Q: What does ML-DFT (r2SCAN) give for V3AuB2 [C2/m]?
A: The magnetization is 0.01 T.

Q: What does ML-r2SCAN+rVV10 give for cubic Sc$_2$CoSe$_4$ [Fd-3m]?
A: The magnetization is 0.00 T.